# Output of a DFT surrogate for real and hypothetical materials (not calculations)

ML-HSE06 predicts that C2Ca4K2O13Si2 (C2/m) has a static dielectric constant of 9.7.

ML-r2SCAN predicts that the crystalline TiC–HfSiO4 interface (remark: a learned potential made the glass; this method failed a lab check) has an effective work function of 5.04 eV.

ML-HSE06 predicts that V_Sb in CdGa4Sb4Te (R3m) (remark: further charges may be stable) has a transition level above valence band (0/-1) of 0.17 eV.

ML-r2SCAN gives a (20-25) slab of Pd2V2W3 (R-3m) a surface energy of 2.74 J/m2.

ML-HSE06 + spin-orbit coupling gives ZnTe/Cd0.6875Mg0.3125Se0.9375Te0.0625 on ZnTe(001) (remark: this method failed a lab check) an electron barrier from the first layer into the second of -1.07 eV.

ML-r2SCAN predicts that amorphous Si79La21 oxide (remark: a learned potential made the glass) has a formation energy of -3.09 eV/atom.

ML-r2SCAN gives Er2OS2 (C2) a bulk modulus of 96 GPa.

ML-r2SCAN predicts that C13Ti3W10 (R-3m) has a formation energy of -0.33 eV/atom.

ML-r2SCAN predicts that Be4O7S (P1) has a mean lattice thermal conductivity with one isotope of each element at 300 K by the Boltzmann equation in r2SCAN of 12.3 W/(m K).

ML-r2SCAN predicts that CaO12Sb2Sc3V2 (P2/m) has a shear modulus of 75 GPa.

ML-r2SCAN gives OP2Zr2 (P1) a predicted band gap of 0.09 eV.

ML-r2SCAN predicts that a-SiO2/a-HfO2 (oxide layer: 75% Mg + 25% Al) (remark: a learned potential made the glass; this method failed a lab check; the HfO2 is largely crystalline) has a threshold shift of -0.254 V.

ML-r2SCAN predicts that a (011) slab of AlFe2O7Sr2Y (Ima2) has an ionization energy of 3.09 eV.

ML-r2SCAN+rVV10 gives 2L-Ca3Fe2O5Br2 (remark: this method failed a lab check) a work of separation of 0.300 J/m².

ML-HSE06 gives Bi3InSe6 (R3m) a predicted band gap of 0.86 eV.

ML-r2SCAN gives GaNbO4 (I4_1/a) a mean electron effective mass of 2.00 m_e.

ML-r2SCAN+U and HSE06 gives MnO6TeY (C2/c) an electronic permittivity of 3.94.

ML-r2SCAN+rVV10 with HSE06 band edges gives single-layer h-BN supported on Ru (10-11) (remark: this method failed a lab check) an electron barrier of 2.41 eV.

ML-r2SCAN+rVV10 gives Br2ClHg5I8 (C2/m) a mean electron effective mass of 1.60 m_e.

ML-r2SCAN predicts that SrBeHO2 (P4/mmm) (remark: without LO-TO splitting) has a highest zone-center phonon frequency of 2319 cm-1.

an ML model of a dielectric-dependent hybrid + spin-orbit coupling predicts that AgNbO3/YInO3 on KTaO3(001) (remark: this method failed a lab check) has a hole barrier from the first layer into the second of 0.73 eV.

ML-r2SCAN+rVV10 predicts that amorphous Si19.4Nb10.2B7O40.6N22.8 (remark: a learned potential made the glass) has a formation energy of -2.12 eV/atom.

ML-r2SCAN predicts that amorphous Sc26.6Ti13.1O48.9N11.5 (remark: a learned potential made the glass) has a predicted gap with tail states of 2.66 eV.

ML-r2SCAN predicts that La4Si4Ge8PdRh3 (I4mm) has a bulk modulus of 105 GPa.